Machine-learning estimates, not calculations

formula	symmetry	case	method	remark	result
α-tin monoxide	P4/nmm	nitrogen-tellurium pair (N_{O}–Te_{O})	ML-predicted hybrid DFT (HSE06)	-	association energy (N_{O}⁻ + Te_{O}⁰ + 3 h⁺ -> (N_{O}–Te_{O})²⁺, energy released on pairing) 0.71 eV
θ-Al2O3	C2/m	C on O's site next to C on O's site	surrogate hybrid DFT (HSE06)	-	association energy (neutral pair from neutral constituents, energy released on pairing) 3.1 eV
4H-silicon carbide	P6_3mc	arsenic-copper pair (As_{C}–Cu_{Si})	estimated hybrid DFT (HSE06)	-	association energy (As_{C}⁺ + Cu_{Si}⁰ -> (As_{C}–Cu_{Si})⁺, energy released on pairing) 0.79 eV
rutile germanium dioxide	-	antimony-zinc pair (Sb_{Ge}–Zn_{Ge})	surrogate hybrid DFT (HSE06)	-	association energy (neutral pair from neutral constituents, energy released on pairing) 3.54 eV
gallium nitride (GaN)	-	strontium-yttrium pair (Sr_{Ga}–Y_{Ga})	ML-estimated hybrid DFT (HSE06)	shallow levels aren't counted	transition level ε(+/0) measured from the VBM 0.31 eV
monoclinic ordered Hf0.5Zr0.5O2	Pc	calcium-lanthanum pair (Ca_{Zr}–La_{Zr}), an ordered alloy	ML-estimated hybrid DFT (HSE06)	-	association energy (Ca_{Zr}⁰ + La_{Zr}⁰ -> (Ca_{Zr}–La_{Zr})⁰, energy released on pairing) 0.62 eV
h-boron nitride	P6_3/mmc	tin-tin pair (Sn_{B}–Sn_{B})	ML-estimated hybrid DFT (HSE06)	-	association energy (Sn_{B}⁻ + Sn_{B}⁺ -> (Sn_{B}–Sn_{B})⁰, energy released on pairing) 1.26 eV
m-hafnium oxide	-	fluorine-nitrogen pair (F_{i}–N_{i})	ML-estimated hybrid DFT (HSE06)	-	association energy (Fermi level at the host's own trapped hole's level, energy released on pairing) 0.46 eV
gallium phosphide (GaP)	-	manganese-vacancy pair (Mn_{Ga}–V_{Ga})	ML-hybrid DFT (HSE06)	-	association energy (neutral pair from neutral constituents, energy released on pairing) 0.34 eV
zinc-blende Si0.5Ge0.5	-	gallium replacing silicon paired with vanadium replacing germanium, an ordered alloy	surrogate hybrid DFT (HSE06)	-	association energy (Ga_{Si}⁻ + vanadium_{Ge}⁺ -> (Ga_{Si}–vanadium_{Ge})⁰, energy released on pairing) 0.59 eV
aluminum arsenide (AlAs)	-	iron-vacancy pair (Fe_{Al}–V_{Al})	ML-hybrid DFT (HSE06)	-	association energy (Fe_{Al}⁰ + V_{Al}⁻ -> (Fe_{Al}–V_{Al})⁻, energy released on pairing) 0.32 eV
GaAs	F-43m	S migration by the interstitial mechanism, zinc-blende, charge +2	ML-predicted DFT (r2SCAN)	-	migration barrier 1.1 eV
low quartz (silica)	-	lutetium-sulfur pair (Lu_{Si}–S_{O})	ML-predicted hybrid DFT (HSE06)	shallow levels aren't counted	transition level ε(0/−) measured from the VBM 3.46 eV
diamond cubic Si	Fd-3m	Ti on Si's site next to interstitial Cr	ML-hybrid DFT (HSE06)	-	association energy (Ti_{Si}⁰ + Cr_{i}⁺ -> (Ti_{Si}–Cr_{i})⁺, energy released on pairing) 0.34 eV
orthorhombic disilicon dinitride oxide (Si2N2O)	Cmc2_1	carbon-scandium pair (C_{N}–Sc_{Si})	surrogate hybrid DFT (HSE06)	shallow levels aren't counted	transition level ε(+/0) measured from the VBM 0.49 eV
bixbyite indium oxide	Ia-3	phosphorus-zirconium pair (P_{O}–Zr_{In})	ML-predicted hybrid DFT (HSE06)	-	association energy (P_{O}⁻ + Zr_{In}⁺ -> (P_{O}–Zr_{In})⁰, energy released on pairing) 0.31 eV